Values estimated by a neural network for materials that may not exist:

formula & symmetry & theory & crystallographic density D$_x$ [g/cm3] \\
\hline
C$_9$H$_{14}$ClSO$_4$ & P$\bar{1}$ & ML-r2SCAN+rVV10 & 1.5 \\
Ti$_2$Rh$_9$Ge & P4/mmm & ML-DFT-r2SCAN & 11 \\
ZnGa$_5$Al$_2$ & Pbam & ML-r2SCAN+rVV10 & 5.9 \\
CaCdScAlS$_5$ & P3m1 & ML-DFT-r2SCAN & 3.1 \\